Pt<sub>2</sub>CuAl<sub>6</sub> (P-3m1)
functional: ML-r2SCAN
atomic volume: 16.4 Å³ per atom

Sc<sub>2</sub>Nb<sub>3</sub>In (P4/mmm)
functional: ML-r2SCAN
atomic volume: 20.2 Å³ per atom

Tb<sub>7</sub>Y<sub>7</sub>Al<sub>2</sub>I<sub>24</sub> (P-1)
functional: ML-r2SCAN+rVV10
atomic volume: 37.5 Å³ per atom

Ag4CrHg7In4Te16 (I-4)
functional: ML-HSEsol
atomic volume: 33.6 Å³ per atom

LiMn(CRu)3 (R-3)
functional: ML-r2SCAN
atomic volume: 10.7 Å³ per atom

C14H12CuF6NiO2 (C2/c)
functional: ML-r2SCAN+rVV10
atomic volume: 9.75 Å³ per atom

ZrSi<sub>7</sub>Pb<sub>2</sub>O<sub>18</sub> (P-1)
functional: ML-r2SCAN
atomic volume: 13.7 Å³ per atom

Ca2Hf3P4 (P21/c)
functional: ML-r2SCAN
atomic volume: 20.1 Å³ per atom

Y<sub>6</sub>SnTe<sub>3</sub>Se<sub>2</sub> (C2/m)
functional: ML-r2SCAN+rVV10
atomic volume: 27.4 Å³ per atom

Ba<sub>2</sub>CaNi<sub>3</sub>F<sub>14</sub> (C2/c)
functional: ML-r2SCAN
atomic volume: 13.2 Å³ per atom

Fr<sub>2</sub>RbBiBr<sub>6</sub> (Fm-3m)
functional: ML-r2SCAN+rVV10
atomic volume: 42.9 Å³ per atom

Mn<sub>3</sub>Ni<sub>36</sub>FeO<sub>40</sub> (P-1)
functional: ML-HSE06
atomic volume: 9.27 Å³ per atom

TiNb2SO10 (P21)
functional: ML-rev-vdW-DF2
atomic volume: 13.2 Å³ per atom

ordered Sc<sub>0.5</sub>Al<sub>0.5</sub>N (Pna2<sub>1</sub>)
functional: ML-r2SCAN+rVV10
atomic volume: 12.2 Å³ per atom

Mg<sub>7</sub>ZnGa<sub>16</sub>Te<sub>16</sub>Se<sub>16</sub> (P1)
functional: ML-PBEsol
atomic volume: 27.9 Å³ per atom

Se<sub>20</sub>H<sub>12</sub>Br<sub>4</sub>N<sub>2</sub>O<sub>2</sub> (P1)
functional: ML-r2SCAN+rVV10
atomic volume: 21.2 Å³ per atom

Ti3Cu3Ge (I4/m)
functional: ML-r2SCAN
atomic volume: 14.2 Å³ per atom

RbSrCuSnSe<sub>4</sub> (I-4)
functional: ML-HSE06
atomic volume: 29.4 Å³ per atom

Se<sub>16</sub>H<sub>14</sub>N<sub>2</sub>O<sub>3</sub>S<sub>2</sub> (P-1)
functional: ML-r2SCAN+rVV10
atomic volume: 17.5 Å³ per atom

Sc<sub>4</sub>CaN<sub>5</sub> (I4/mmm)
functional: ML-r2SCAN+rVV10
atomic volume: 11.9 Å³ per atom

C<sub>11</sub>H<sub>10</sub>Cl<sub>4</sub>N<sub>2</sub>Au (P-1)
functional: ML-r2SCAN+rVV10
atomic volume: 12.1 Å³ per atom

Pd<sub>5</sub>F<sub>3</sub> (C2/c)
functional: ML-r2SCAN
atomic volume: 14.0 Å³ per atom

KAl<sub>4</sub>CN<sub>3</sub> (P6<sub>3</sub>/mmc)
functional: ML-r2SCAN
atomic volume: 12.4 Å³ per atom

LaSb<sub>5</sub>O<sub>14</sub> (P2<sub>1</sub>)
functional: ML-r2SCAN
atomic volume: 13.1 Å³ per atom

Zr<sub>6</sub>WSi<sub>2</sub> (P-62m)
functional: ML-r2SCAN
atomic volume: 20.2 Å³ per atom

ZnIn3Al3 (P63/m)
functional: ML-r2SCAN
atomic volume: 20.2 Å³ per atom

IrZnAg<sub>4</sub> (I4<sub>1</sub>/amd)
functional: ML-r2SCAN
atomic volume: 16.2 Å³ per atom

ScSiTe (P3m1)
functional: ML-PBEsol
atomic volume: 22.6 Å³ per atom

YGeSbO<sub>6</sub> (P4<sub>2</sub>nm)
functional: ML-HSE06
atomic volume: 11.6 Å³ per atom

AlLaRh<sub>6</sub> (P4/mmm)
functional: ML-r2SCAN
atomic volume: 15.7 Å³ per atom

Mg3AlTiO7 (I4mm)
functional: ML-r2SCAN+U
atomic volume: 10.3 Å³ per atom

Ca3W2PuN6 (C2/m)
functional: ML-r2SCAN
atomic volume: 12.7 Å³ per atom